At the ML-HSE06 level, amorphous SiO2-Y2O3-MgO (24.9 mol% MgO and 18.3 mol% Y2O3, balance SiO2) (remark: a learned potential made the glass) shows a predicted gap with tail states of 5.6 eV. At the ML-r2SCAN level, amorphous Pd65As35 oxynitride with 14% N (remark: a learned potential made the glass) shows a predicted gap with tail states of 2.1 eV. At the ML-HSE06 level, amorphous MgO/La2O3-doped SiO2 (7.4 mol% MgO and 5.3 mol% La2O3) (remark: a learned potential made the glass) shows a predicted gap with tail states of 5.8 eV. At the ML-HSE06 level, amorphous SiO2-SrO-TiO2 (23 mol% SrO and 20 mol% TiO2, balance SiO2) (remark: a learned potential made the glass) shows a predicted gap with tail states of 4.6 eV. According to ML-HSE06, amorphous S48Ga32As20 (remark: a learned potential made the glass) has a predicted gap without tail states of 2.6 eV. According to ML-r2SCAN, amorphous Al2O3-doped SiO2 (11.1 mol% Al2O3) (remark: a learned potential made the glass) has a predicted gap with tail states of 5.0 eV. At the ML-r²SCAN+D3 level, amorphous Te72Ga16Se12 (remark: a learned potential made the glass) shows a predicted gap without tail states of 0.9 eV. According to ML-HSE06, amorphous SiO2-MgO-SrO (32 mol% MgO and 11 mol% SrO, balance SiO2) (remark: a learned potential made the glass) has a predicted gap with tail states of 5.4 eV. According to ML-HSE06, amorphous MgO-doped P2O5 (13.1 mol% MgO) (remark: a learned potential made the glass) has a predicted gap with tail states of 5.7 eV. At the ML-r2SCAN level, amorphous Al2O3-Y2O3-Sc2O3-GeO2 (17.4 mol% Y2O3, 16.5 mol% GeO2 and 11 mol% Sc2O3, balance Al2O3) (remark: a learned potential made the glass) shows a predicted gap with tail states of 4.1 eV. According to ML-r²SCAN+D3, amorphous Se45Ge35As12Si8 (remark: a learned potential made the glass) has a predicted gap without tail states of 1.5 eV. At the ML-r²SCAN+D3 level, amorphous Ga22Te67Sb11 (remark: a learned potential made the glass) shows a predicted gap without tail states of 1.0 eV. At the ML-HSE06 level, amorphous Sb69Y31 oxide (remark: a learned potential made the glass) shows a predicted gap with tail states of 3.9 eV. At the ML-HSE06 level, amorphous Y2O3-doped SiO2 (14.3 mol% Y2O3) (remark: a learned potential made the glass) shows a predicted gap with tail states of 5.9 eV. According to ML-HSE06, amorphous Ga40Se34Sc13S13 (remark: a learned potential made the glass) has a predicted gap without tail states of 2.7 eV. At the ML-HSE06 level, amorphous La2O3-SiO2-Sc2O3-TiO2 (39.3 mol% La2O3, 5.7 mol% TiO2 and 3.6 mol% Sc2O3, balance SiO2) (remark: a learned potential made the glass) shows a predicted gap with tail states of 5.3 eV. According to ML-HSE06, amorphous Si0.49Al0.27Y0.21Ti0.03OxNy (N/(N+O) = 0.2) (remark: a learned potential made the glass) has a predicted gap with tail states of 4.2 eV. According to ML-HSE06, amorphous SrO/Sc2O3-doped SiO2 (17.4 mol% SrO and 2.6 mol% Sc2O3) (remark: a learned potential made the glass) has a predicted gap with tail states of 5.6 eV. At the ML-HSE06 level, amorphous Se59As37Sb4 (remark: a learned potential made the glass) shows a predicted gap without tail states of 2.1 eV. At the ML-r2SCAN level, amorphous Si0.46Al0.39Y0.15OxNy (N/(N+O) = 0.35) (remark: a learned potential made the glass) shows a predicted gap with tail states of 3.5 eV. At the ML-HSE06 level, amorphous La53Al26Si21 oxide (remark: a learned potential made the glass) shows a predicted gap with tail states of 5.4 eV. At the ML-HSE06 level, amorphous Se70Te17Ga13 (remark: a learned potential made the glass) shows a predicted gap without tail states of 1.6 eV. According to ML-HSE06, amorphous Se51Si33Ge12As4 (remark: a learned potential made the glass) has a predicted gap without tail states of 2.3 eV. According to ML-HSE06, amorphous Si0.82Sc0.12Al0.06OxNy (N/(N+O) = 0.26) (remark: a learned potential made the glass) has a predicted gap with tail states of 4.5 eV.